Output of a DFT surrogate for known or invented materials

ML-r²SCAN predicts that Al₅Ba (P6/mmm) has a predicted band gap of 0.00 eV.
ML-r2SCAN+rVV10 predicts that PaRb₂I₆ (R3̄) has a predicted band gap of 1.14 eV.
ML-r2SCAN+rVV10 predicts that C₃₁H₁₆BF₁₃N₂ (P1) has a predicted band gap of 1.67 eV.
ML-r²SCAN predicts that AlGaMgSi₁₀O₂₄ (P1) has a predicted band gap of 5.32 eV.